## HgSc2S4 [Fd-3m], S-on-Hg antisite
ML-HSE06 results
remark: further charges may be stable
transition level ε(+1/0) measured from the VBM: 0.4 eV

## 41.2La2O3·34.2Al2O3·24.6SiO2 glass
ML-r2SCAN results
remark: a learned potential made the glass
predicted electronic band gap taking tail states into account: 4.2 eV

## ordered TaGe0.5Si1.5 [P4mm]
ML-HSE06 results
predicted bandgap: 0.0 eV

## Y6Ag5PoS6 [Amm2]
ML-HSE06 results
predicted bandgap: 0.0 eV